Estimates, from a fitted model

Each compound, then its ML-estimated electron effective mass [free electron masses]
GeC is 0.376
InFeZn0.6Cd1.4O5 (space group P63/mmc) is 1.56
TaI2 (space group P21/c, monoclinic) is 1.83
In2PbSe4 is 0.216
FeInMg4Zn4O11 is 0.92
OsBi2Rb2Br12 is 4.65
La0.91Lu0.09As is 0.191
P0.94As0.06N0.86 is 0.98
In2Cd9ZnSe3S10 is 0.172
Cd2Si (space group Fm-3m, cubic) is 0.162
FeZn2InO5 is 2.91
Co4Tb6Si2O17 is 11.9
Sr0.16La1.84CuO4 is 1.24
GaTb2SbP2 is 0.331
ClN (space group F-43m, cubic) is 1.96
K2Na2TeBr8 is 1.53